Surrogate-model predictions

When a defect pair of a N interstitial defect and a B dopant on a Si site in alpha-quartz silica is calculated with ML-hybrid DFT (HSE06), the binding energy (positive if they attract) (B_Si(-1) + N_i(0) → B_Si–N_i(-1)) is 0.57 eV.

We ran ML-estimated hybrid DFT (HSE06) on a defect pair of a Ga self-interstitial and a Be interstitial defect in gallium nitride and found that its binding energy (positive if they attract) (Be_i(+2) + Ga_i(+1) + e⁻ → Be_i–Ga_i(+2)) is 0.09 eV.